Surrogate-model predictions

Fm-3m Na2O(110) on P212121 Ag2GeO3(001) was studied in ML-r2SCAN+rVV10, where its ideal work of separation (W$_{sep}$) equals 1.47 J m-2.
monoclinic TaS$_{3}$(10$\bar{2}$) on tetragonal Hf$_{2}$Si(101) was studied in ML-r2SCAN+rVV10, where its ideal work of separation (W$_{sep}$) equals 2.26 J m-2.